{"compound": "rhombohedral MoTaMg2O6", "space_group": "No. 146", "method": "ML-r2SCAN+U", "conduction-band effective mass [m0]": 3}